Machine-learning estimates, not calculations

Compound  System  Functional  Remark  Result
Hf0.5Zr0.5O2 in hafnia's polar orthorhombic form, with Hf and Zr in alternate (001) planes  complex of a Mg_Zr substitution and a copper atom at an interstitial site  surrogate HSE06  -  binding energy (positive if they attract) (Mg_Zr(-2) + Cu_i(+2) → Mg_Zr–Cu_i(0)) 1.49 eV
litharge-type SnO  single Cu atom replacing Sn and the C_O substitutional defect on neighbouring sites  surrogate HSE06  shallow levels aren't counted  transition level below conduction band (+3/+2) 0.01 eV